Values estimated by a neural network for materials that may not exist (not calculations).

AlAs0.625P0.375/GaAs0.125P0.875 on AlP(001) was studied in ML-HSE06 with spin–orbit coupling (remark: this method failed a lab check), where its valence band offset (AlAs0.625P0.375 relative to GaAs0.125P0.875) equals -0.23 eV.
Within ML-HSE06 with spin–orbit coupling, the Mg0.25Cd0.75S/Al0.0625Ga0.9375P0.625Sb0.375 heterojunction (substrate: GaAs(110)) (remark: this method failed a lab check) is found to have a valence band offset (Cd0.75Mg0.25S relative to Al0.0625Ga0.9375P0.625Sb0.375) of -1.83 eV.
Within ML-HSE06 with spin–orbit coupling, the In0.125Al0.125Ga0.75P/Ge0.9375Si0.0625 heterojunction (substrate: Al0.5625Ga0.4375As(001)) (remark: this method failed a lab check) is found to have a valence band offset (In0.125Al0.125Ga0.75P relative to Si0.0625Ge0.9375) of -0.92 eV.
the Sn0.125Ge0.875/Si0.1875Ge0.71875Sn0.09375 heterojunction (substrate: Si0.5Ge0.5(001)) was studied in ML-HSE06 with spin–orbit coupling (remark: this method failed a lab check), where its valence band offset (Ge0.875Sn0.125 relative to Si0.1875Ge0.71875Sn0.09375) equals 0.23 eV.